Rough figures, taken from calculations and perturbed at random.

Method: approximate r2SCAN; property: energy of the highest saddle point for an impurity jump; structure: v_O-mediated C_O diffusion in MgO (doubly negative); value: about 4.53 eV.
For reference, the approximate r2SCAN energy of the highest saddle point for an impurity jump for Ag migration by the vacancy mechanism in Ti (P63/mmc, hcp, on Ti's site, paired with a vacancy of Ti) is 0.7 eV.
This section concerns B migration by the vacancy mechanism in AlN (P63mc, wurtzite, on Al's site, paired with a vacancy of Al, charge -3), whose energy of the highest saddle point for an impurity jump in approximate r2SCAN is 1.36 eV.
Modelling v_O-mediated Cl_O diffusion in tetragonal GeO2 (P42/mnm, rutile, triply positive) (remark: The guest and the vacancy have formal charges of one sign, so they may repel, and be kept together only by the definition) with approximate HSE06, one finds that the energy of the highest saddle point for an impurity jump is about 0.54 eV.
In approximate HSE06, the energy of the highest saddle point for an impurity jump associated with v_O-mediated F_O diffusion in cubic Y2O3 (Ia-3, bixbyite, triply positive) (remark: The guest and the vacancy have formal charges of one sign, so they may repel, and be kept together only by the definition) is 0.26 eV.
This section concerns v_Zr-mediated Sc_Zr diffusion in monoclinic ZrO2 (P21/c, monoclinic, net charge -5) (remark: The guest and the vacancy have formal charges of one sign, so they may repel, and be kept together only by the definition), whose energy of the highest saddle point for an impurity jump in approximate r2SCAN is 2.01 eV.
Note on Cu migration by the vacancy mechanism in ZnS (F-43m, zinc-blende, on Zn's site, paired with a vacancy of Zn, charge -3) (remark: The guest and the vacancy have formal charges of one sign, so they may repel, and be kept together only by the definition): energy of the highest saddle point for an impurity jump with approximate r2SCAN is about 1.22 eV.
